ML-r²SCAN predicts that a dilute Pu solute in Sb (space group Fd-3m) has a heat of solution ΔH_sol from the pure element of -0.1 eV.
ML-r²SCAN predicts that Na4LiOsO6 (space group C2/m) has a hole effective mass mh* of 10 m0.
ML-r²SCAN predicts that Co2CdO4 (space group I41/a) (at 300 K) has a lattice contribution to thermal conductivity in the isotopically pure limit of 16 W/m·K.
ML-DD-RSH-CAM predicts that Rh on the H site (RhH) in C16H18O8Zn (space group C2, #5) (remark: further charges may be stable) has a (+1/0) level relative to the valence band maximum of 2.7 eV.
ML-r²SCAN predicts that W and O on each other's sites in TmAgW2Se6O2 (space group C2/m, #12) (charge: 0) has an E_f (close antisite pair) of 7.9 eV.
ML-r²SCAN gives SrZn4Sn2 (space group I4/mcm, #140) a bulk modulus B of 56 GPa.
ML-r²SCAN+rVV10 predicts that a film of trigonal SrMg2As2(10-11) on P-AuBr(001) (remark: this method failed a lab check) has a work of separation per unit area of 0.3 J/m2.
ML-r²SCAN gives Sr and Mn on each other's sites in SrMnF4 (space group I41/a) (charge: 0) an E_f (close antisite pair) of 0.6 eV.